Rough figures, taken from calculations and perturbed at random

hafnon, HfSiO4, Al on Si's site next to N on O's site by approximate HSE06 (remark: Al_Si–N_O(+4) has rearranged away from the named sites; N_O(+5) may not be converged; the host may rearrange around N_O(+5)) => binding energy of the +4 complex 4.39 eV
monoclinic HfO2 (space group P21/c), Ba_Hf substitution next to a Nb_Hf substitution by approximate HSE06 => Fermi-level-dependent binding energy at the conduction band's bottom -0.25 eV
zinc-blende GaP, single N atom replacing P and Si occupying one Ga site side by side by approximate HSE06 => binding energy for all-neutral constituents 0.96 eV
α-Al2O3, C on Al's site next to Ca on Al's site by approximate HSE06 => defect-pair binding energy for C_Al(-1) + Ca_Al(-1) → C_Al–Ca_Al(-2) 0.41 eV
wurtzite AlN (space group P63mc), Ga_Al substitution next to a hydrogen atom at an interstitial site by approximate HSE06 => binding energy of the pair in charge state -1 0.01 eV
germanium, B on Ge's site next to Si on Ge's site by approximate HSE06 => binding energy (Fermi level at the valence band's top) 0.53 eV
rutile TiO2 (space group P42/mnm), complex of an Al_Ti substitution and niobium replacing a titanium atom by approximate HSE06 (remark: sensitive to the host's soft mode) => reaction energy gain for Al_Ti(-1) + Nb_Ti(0) → Al_Ti–Nb_Ti(-1) 0.19 eV
rhombohedral LaAlO3 (space group R-3c), nitrogen on the oxygen site beside a F_O substitution by approximate HSE06 => stabilization energy of the pair in F_O(+1) + N_O(+4) → F_O–N_O(+5) -0.27 eV